Rough figures, taken from calculations and perturbed at random

Within approximate HSE06, a nearest-neighbor Ti_Hf–Va_Hf pair in orthorhombic hafnium oxide (space group Pca2_1) (remark: Ti_Hf–v_Hf(-4) may not be converged; Ti_Hf–v_Hf(-5) may not be converged; Ti_Hf–v_Hf can rearrange into a lower defect) is found to have a (4-/5-) defect level below the bottom of the conduction band of 1.45 eV. A nearest-neighbor C_Al–Ca_Al pair in corundum (alumina) was studied in approximate HSE06, where its binding energy of the complex (C_Al•• + Ca_Al• → (C_Al–Ca_Al)•••, > 0 is attractive) equals 0.64 eV. B_i diffusion in 3C-silicon carbide (singly positive) was studied in approximate r2SCAN (remark: The lowest form's or the saddle's largest moves, in the smaller cell and then in HSE06, add up to over 0.8 Å, so HSE06's value is less sure), where its three-dimensional migration energy equals 0.91 eV.